# Estimates from a network trained on simulations for materials that may not exist (not simulated directly)

| crystal | symmetry | theory | remark | result |
|---|---|---|---|---|
| WMoIn2O8 | P4_122 | ML-r2SCAN | - | E_form -2.02 eV/atom |
| amorphous Si28As25Se47 | - | ML-r2SCAN with HSE06's shift | a learned potential made the glass; this method failed a lab check | predicted optical band gap Eg from the Tauc plot 1.98 eV |